Predictions of a model fitted to DFT for real and hypothetical materials (not calculations).

Ti2CCl2/1L-WSe2 / ML-r2SCAN+rVV10 with HSE06 band edges (remark: this method failed a lab check) / electron barrier: 1.25 eV
Ba2Sr2LaTlRuO9 (P4/mmm) / ML-r²SCAN / predicted band gap: 0.00 eV
La3Sc2AlO9 (P2_1/c), (010) surface plane / ML-r2SCAN+rVV10 / surface energy: 1.51 J/m2
dilanthanum tritelluride (Fddd), La_i migration, ion charge: 3, path: the easiest / ML-r2SCAN+rVV10 on a learned potential's paths / migration barrier: 1.55 eV
NiRhInO4 (P4122), neutral O vacancy, O-rich / ML-r²SCAN / formation energy: 3.43 eV
glassy Hf0.5Ti0.28Y0.11Al0.11O1.89 / ML-r2SCAN+rVV10 (remark: a learned potential made the glass) / Young's modulus: 139 GPa
CuZn2AlSe4 (I-42m), (101) surface, from the bulk band edges / ML-HSE06 / ionization energy: 6.01 eV
TlMn3Se6 (P-3m1) / ML-r2SCAN+rVV10 / predicted band gap: 0.00 eV
Y6Al7Fe3Cu2 (P6_3/mcm) / ML-r²SCAN / formation energy: -0.34 eV/atom
Mg7AlB4MoIr4 (Imm2) / ML-r²SCAN / formation energy: -0.41 eV/atom
OsHf/amorphous ZrO2 interface / ML-r²SCAN (remark: a learned potential made the glass; this method failed a lab check) / effective work function: 3.77 eV
PdTe2/InGaAs2(001) contact / ML-r2SCAN with HSE06 band edges (remark: this method failed a lab check) / electron barrier: 0.05 eV